# Neural-network predictions for known or invented materials (not calculations)

With ML-r2SCAN+rVV10 with HSE06 band edges, we obtain for Pnnm Pd2B(010) on Cmcm La3TaO7(001) (remark: this method failed a lab check) an n-type Schottky barrier of 2.29 eV. Calculations on NbLi6KO6(10-11) surface (space group R-3m) with ML-r2SCAN yield an ionization energy of 3.88 eV. Calculations on a film of hexagonal Ti (10-10) on orthorhombic SrSnO3 (001) with ML-r2SCAN+rVV10 with HSE06 band edges (remark: this method failed a lab check) yield an n-type Schottky barrier of -0.31 eV. Calculations on In6Au5 (space group Immm) with ML-r2SCAN yield a ΔH_f of -0.19 eV per atom. With ML-r2SCAN+rVV10 with HSE06 band edges, we obtain for PdTe2/ML GaS (remark: this method failed a lab check) an n-type Schottky barrier of 1.12 eV. Calculations on hafnium-site niobium in Hf3N4 (space group I-43d) with ML-r2SCAN with HSE06 band edges (remark: further charges may be stable) yield a trap level E_t − E_v (0/-1) of 1.95 eV. Calculations on GaAm2N (space group Pmm2) with ML-r2SCANh yield a ΔH_f of -0.91 eV per atom. With ML-HSE06, we obtain for magnesium-site aluminum in MgRbF3 (space group P6_3/mmc) (remark: further charges may be stable) a trap level E_t − E_v (+1/0) of 8.32 eV.